- Mg₉Te₂SeO₆ [Immm, No. 71]: ML-HSE06 hybrid DFT electronic permittivity 4.8
- HgCd₂Se₃ [Imm2, No. 44]: ML-r2SCAN meta-GGA electronic permittivity by r2SCAN 8
- CdZnO2 [Pm]: ML-HSE06 hybrid DFT electronic permittivity 4.4
- ScGaB₂O₆ [R-3, No. 148]: ML-HSE06 hybrid DFT electronic permittivity 3.4
- ScLiKCl₅ [C2/c, No. 15]: ML-r2SCAN meta-GGA electronic permittivity by r2SCAN 2.7
- Ba6Sc2Te3O18 [Immm]: ML-HSE06 hybrid DFT electronic permittivity 3.8
- Ge2SeS [P21/m]: ML-HSE06, on the structure from r2SCAN+rVV10 electronic permittivity in HSE06 11
- ordered NaBeAs₀.₅P₀.₅ [P4/nmm, No. 129]: ML-HSE06 hybrid DFT electronic permittivity 6.8
- MnZnY₂O₆ [Fmm2, No. 42]: ML-r2SCAN+U+rVV10 and HSE06 electronic permittivity 4.8
- ThNb7Mo9O34 [P-421m]: ML-r2SCAN+U electronic permittivity 7.2
- CrEuCaH₃Cl₂ [R3m, No. 160]: ML-r2SCAN meta-GGA electronic permittivity by r2SCAN 5.9
- Hf₂CsSb₃O₁₂ [R-3c, No. 167]: ML-r2SCAN meta-GGA electronic permittivity by r2SCAN 3.3
- PaIn₃F₇ [Cm, No. 8]: ML-HSE06 hybrid DFT electronic permittivity 3.7
- ordered Ba₀.₈Ca₀.₂ZrO₃ [P4/mmm, No. 123]: ML-r2SCAN meta-GGA electronic permittivity by r2SCAN 4.4
- LiHSO₄·H₂O [Cc, No. 9]: ML-HSE06 hybrid DFT electronic permittivity 2.2
- NbAsO₅ [Ama2, No. 40]: ML-r2SCAN meta-GGA electronic permittivity by r2SCAN 3.8
- MnSr₂N₃ [Cmce, No. 64]: ML-r2SCAN meta-GGA electronic permittivity 7.6
- K3RbV2Ag2Se8 [Fdd2]: ML-r2SCAN meta-GGA electronic permittivity 5.4
- Zr₂SrK₂F₁₂ [C2, No. 5]: ML-r2SCAN and HSE06 electronic permittivity 2.1
- MoInBiO₆ [P-31c, No. 163]: ML-HSE06 hybrid DFT electronic permittivity 6.1
- Fe₅O₆ [P1, No. 1]: ML-PBEsol+U electronic permittivity 8
- IrCoSr₃O₆ [C2/c, No. 15]: ML-r2SCAN+U and HSE06 electronic permittivity 4.4
- Al₃BeK₂Si₄NO₁₃ [C2/m, No. 12]: ML-r2SCAN meta-GGA electronic permittivity 2.4
- LaKO₂ [Pmmm, No. 47]: ML-HSE06 hybrid DFT electronic permittivity 3.3
- MnSO₄ [Pnma, No. 62]: ML-HSE06 hybrid DFT electronic permittivity 2.7
- C₁₄H₁₀F₃NO [P-1, No. 2]: ML-r2SCAN and r2SCAN+rVV10 electronic permittivity 2.9
- CrULuSe₆ [P2₁/m, No. 11]: ML-HSE06 hybrid DFT electronic permittivity 10
- Mo₂GaCsO₈ [P-3m1, No. 164]: ML-HSE06 hybrid DFT electronic permittivity 2.8
- Ta₂BaCsO₆F [P4/mmm, No. 123]: ML-HSE06 hybrid DFT electronic permittivity 3.6
- LiAuO₂ [P6₃/mmc, No. 194]: ML-r2SCAN meta-GGA electronic permittivity by r2SCAN 5.3
- BaRuTaO6 [P312]: ML-HSE06 hybrid DFT electronic permittivity 4.4
- ordered Hf₀.₈₇₅Ti₀.₁₂₅O₂ [P-1, No. 2]: ML-r2SCAN meta-GGA electronic permittivity 4.8